Values estimated by a neural network (not first-principles results):

According to ML-r²SCAN+rVV10 with HSE06 band edges, the 1L-GeSe/Cd (0001) interface (remark: this method failed a lab check) has an electron barrier of 0.7 eV.